These calculated values have been blurred a little, so none is exact

compound  space group  system  functional  remark  pair binding energy for (C_Si-S_O)^{×} from C_Si^{×} + S_O^{×} (positive means attraction) [eV]
quartz (SiO2)  P3221  C_Si–S_O  approximate HSE06  C_Si–S_O can rearrange into a lower defect  1.25